Neural-network predictions (not calculations).

Crystal, Symmetry, Case, Theory, Remark, Result
Fe4Sb2O9, "Pbam, No. 55", -, ML-r2SCANh, -, formation energy -1.6 eV/atom
SiC4Pd3, "I-42m, No. 121", -, ML-DFT-PBEsol, -, electron-phonon resistivity at 300 K 21 μΩ-cm
MoCa3O5, "P2_1, No. 4", -, ML-r2SCANh, without LO-TO splitting, highest phonon wavenumber at q = 0 (without LO–TO splitting) 715 cm⁻¹
Al2Y, "I4/mmm, No. 139", "migration of the Y vacancy, path: the easiest", ML-r2SCAN on a learned potential's paths, -, migration energy ΔEm 1.4 eV
AlAu4S2, "P-3, No. 147", -, ML-r2SCAN+rVV10, -, bulk modulus 90 GPa
B3O3F3, R-3c, -, ML-DFT-r2SCAN, -, average electron effective mass 0.7 m_e
BeNaP, "P4/nmm, No. 129", substitutional Zr on the Be site (ZrBe), ML-r2SCAN with HSE06 band edges, further charges may be stable, (+/0) CTL above the VBM 1.4 eV
a-Al0.46Zr0.38La0.16O1.69, -, -, ML-r2SCAN+rVV10, a learned potential made the glass, mass per unit volume 4.7 g/cc
Sn2Cu2TiNaO7, "Cm, No. 8", -, "ML-r2SCAN+rVV10, from the Fermi surface", -, ⟨ħω_p⟩ 2.1 eV
RhPt5Se12, "C2/m, No. 12", -, ML-r2SCAN+rVV10, -, G-modulus 25 GPa
InZnPTe, "Pmn2_1, No. 31", -, ML-r2SCAN+rVV10, -, G-modulus 29 GPa
La3CoWO6S3, P63/m, Cl on S's site, ML-r2SCAN with HSE06 band edges, further charges may be stable, (0/-) CTL above the VBM 2.0 eV
HfCaSeO6, "P-31c, No. 163", -, ML-DFT-r2SCAN, -, average electron effective mass 0.8 m_e
Mn2TeS, "Pmc2_1, No. 26", -, ML-r2SCAN+rVV10, -, bulk modulus 34 GPa
Sc3S4, "I4/mmm, No. 139", -, ML-DFT-HSE06, -, estimated band-gap energy 0.0 eV
SnO monolayer/graphite, -, -, ML-r2SCAN+rVV10, -, work of separation without relaxation 0.2 J/m2